Surrogate-model predictions

Crystal & Symmetry & System & Method & Remark & Result \\
\hline
m-HfO2 & - & Ta_Hf–Cu_i center & ML-estimated HSE & - & binding energy (positive if they attract) (Ta_Hf(0) + Cu_i(-1) → Ta_Hf–Cu_i(-1)) 0.52 eV \\
wurtzite GaN & - & diffusion of interstitial Cd, q = +2 & ML-estimated HSE & - & migration barrier 0.82 eV \\
4H-SiC & - & Se_C–Cu_i center & ML-estimated HSE & shallow levels aren't counted & transition level below conduction band (0/-1) 0.07 eV \\
c-Si & - & Pd_Si–Co_i center & surrogate HSE & shallow levels aren't counted & transition level below conduction band (+1/0) 0.66 eV \\
2H-MoS2 & P63/mmc & Re on Mo's site next to Sc on Mo's site & surrogate HSE & - & binding energy (positive if they attract) (Re_Mo(+1) + Sc_Mo(-2) → Re_Mo–Sc_Mo(-1)) 0.93 eV \\
zinc-blende GaAs & F-43m, #216 & Be_Ga–O_i center & ML-HSE & - & binding energy (positive if they attract) (between neutral defects) 0.35 eV \\
β-Ga2O3 & C2/m & interstitial C next to interstitial Ni & estimated HSE & - & binding energy (positive if they attract) (Fermi level at the conduction band's bottom) 0.74 eV \\
HfZrO4 & Pc, #7 & C_i–Fe_i center, ordered alloy & estimated HSE & shallow levels aren't counted & transition level above valence band (+2/+1) 2.89 eV \\
zinc-blende ZnSe & F-43m & C on Zn's site next to interstitial C & estimated HSE & - & binding energy (positive if they attract) (C_Zn(0) + C_i(-1) → C_Zn–C_i(-1)) 2.31 eV \\
alpha-quartz SiO2 & P3_221, #154 & Mg_Si–Na_Si center & estimated HSE & - & binding energy (positive if they attract) (Mg_Si(0) + Na_Si(+1) → Mg_Si–Na_Si(+1)) 4.1 eV \\
wurtzite AlN & - & Ca_Al–Mn_Al center & surrogate HSE & - & binding energy (positive if they attract) (Ca_Al(-1) + Mn_Al(0) → Ca_Al–Mn_Al(-1)) 0.3 eV \\
C & Fd-3m, #227 & N_C–Sc_C center & ML-estimated HSE & shallow levels aren't counted & transition level above valence band (0/-1) 4.57 eV \\